Surrogate-model predictions

Calculations on cubic Tl2PtCl6(110) on cubic BaSnO3(110) with surrogate r²SCAN+rVV10 yield a W_sep of 0.43 J/m^2. Calculations on rhombohedral RbTbSe2(0001) on K2NiF4-type Ba2ZrS4(001) with surrogate r²SCAN+rVV10 yield a W_sep of 0.28 J/m^2. With surrogate r²SCAN+rVV10, we obtain for cubic V3Si(100) on tetragonal SrWO4(001) (remark: this method failed a lab check: work of separation) a W_sep of 1.49 J/m^2. With surrogate r²SCAN+rVV10, we obtain for Pnma Ni3B(010) on C2/c Cu6Sn5(110) a W_sep of 3.71 J/m^2. Calculations on Fd-3m LaNi2(111) on R-3m Pt2Te3(0001) with surrogate r²SCAN+rVV10 yield a W_sep of 1.65 J/m^2. With surrogate r²SCAN+rVV10, we obtain for tetragonal WSi2(001) on cubic BeSe(110) (remark: this method failed a lab check: work of separation) a W_sep of 0.77 J/m^2. Calculations on cubic CeO2(110) on orthorhombic BaPdS2(110) with surrogate r²SCAN+rVV10 yield a W_sep of 0.91 J/m^2. With surrogate r²SCAN+rVV10, we obtain for face-centered cubic Pt(110) on trigonal SrZn2P2(10-11) (remark: this method failed a lab check: work of separation) a W_sep of 2.78 J/m^2.